Machine-learning estimates, not calculations

cubic ZrN (100)/cubic GeTe (100) | ML-r2SCAN+rVV10 (remark: this method failed a lab check: work of separation) | separation work: 1.06 J m-2
cubic Fe (100)/orthorhombic IrSi (011) | ML-r2SCAN+rVV10 | separation work: 3.58 J m-2
hexagonal Mg (0001)/hexagonal Ta3AlC2 (0001) | ML-r2SCAN+rVV10 | separation work: 3.42 J m-2
cubic GeTe (110)/tetragonal BiOI (001) | ML-r2SCAN+rVV10 | separation work: 0.31 J m-2
tetragonal Nb4O5 (100)/cubic ScPt (110) | ML-r2SCAN+rVV10 | separation work: 3.28 J m-2
P6/mmm TiB2(0001) on R-3m La2GeI2(0001) | ML-r2SCAN+rVV10 (remark: this method failed a lab check: work of separation) | separation work: 0.92 J m-2
Fm-3m Al(100) on R-3c GaF3(11-20) | ML-r2SCAN+rVV10 (remark: this method failed a lab check: work of separation) | separation work: 1.51 J m-2
tetragonal RbN3 (112)/cubic NaBr (100) | ML-r2SCAN+rVV10 | separation work: 0.25 J m-2
trigonal TiSe2 (0001)/monoclinic Nb6C5 (11-1) | ML-r2SCAN+rVV10 | separation work: 1.95 J m-2
cubic YPt3 (100)/cubic ScPdSb (100) | ML-r2SCAN+rVV10 (remark: this method failed a lab check: work of separation) | separation work: 2.98 J m-2
P4/mbm Ta3B2(111) on Pnma Sr2Sn(001) | ML-r2SCAN+rVV10 (remark: this method failed a lab check: work of separation) | separation work: 1.81 J m-2
monoclinic Ni3Sn4 (20-1)/hexagonal Nb3Se4 (10-10) | ML-r2SCAN+rVV10 | separation work: 1.44 J m-2
cubic HfIr3 (111)/cubic HoTl (110) | ML-r2SCAN+rVV10 | separation work: 3.48 J m-2
V (110) on top of wurtzite-type ZnO (11−20) | ML-r2SCAN+rVV10 (remark: this method failed a lab check: a work of adhesion's change between two substrates) | ideal work of separation (W_sep): 3.2 J m-2
hexagonal Tm (0001)/hexagonal Ti5Si3 (10-10) | ML-r2SCAN+rVV10 | separation work: 3.33 J m-2
cubic Cu (100)/tetragonal AgAlTe2 (110) | ML-r2SCAN+rVV10 (remark: this method failed a lab check: work of separation) | separation work: 1.42 J m-2
Y (0001) on top of anti-anatase-type Mo2N (001) | ML-r2SCAN+rVV10 (remark: this method has passed no lab check, and failed one on pairs that react) | ideal work of separation (W_sep): 3.21 J m-2
cubic Cu (110)/hexagonal NbN (10-10) | ML-r2SCAN+rVV10 | separation work: 2.16 J m-2
P-3m1 ZrTe2(0001) on R-3 Ba2BiSbO6(10-11) | ML-r2SCAN+rVV10 (remark: this method failed a lab check: work of separation) | separation work: 0.34 J m-2
cubic LuPd (100)/TaN (10-10) [P-6m2] | ML-r2SCAN+rVV10 | separation work: 3.31 J m-2
tetragonal TaRu (101)/cubic BeTe (110) | ML-r2SCAN+rVV10 (remark: this method failed a lab check: work of separation) | separation work: 1.74 J m-2
W (110) [Im-3m]/cubic AgBr (100) | ML-r2SCAN+rVV10 (remark: this method failed a lab check: work of separation) | separation work: 1.76 J m-2
Sn (100) on top of rhombohedral trifluoride-type AlF3 (10−10) | ML-r2SCAN+rVV10 (remark: this method failed a lab check: a work of adhesion's change between two substrates) | ideal work of separation (W_sep): 0.22 J m-2
cubic VTc (110)/monoclinic NbAs2 (001) | ML-r2SCAN+rVV10 | separation work: 4.31 J m-2